Surrogate-model predictions

MnPt(101)/WS₂(0001) interface | surrogate r2SCAN+rVV10 (remark: this method failed a lab check: work of separation) | work of separation W_sep: 0.78 J m⁻²
I-42m Cu2CdGeSe4(001) on I4/mcm Ba3TiS5(001) | surrogate r2SCAN+rVV10 | work of separation W_sep: 0.74 J m⁻²